Approximate values from a learned model for real and hypothetical materials (not simulated directly):

Within ML-r²SCAN+rVV10 with HSE06 band edges, Pm-3m CsBr(110) on Pmc21 InGaN2(010) [wurtzite (10-10)] is found to have a valence band offset (CsBr relative to InGaN2) of -1.88 eV.
Within ML-r2SCAN meta-GGA, Hf/AlAs(001) is found to have an interfacial energy γ of -0.04 J m⁻².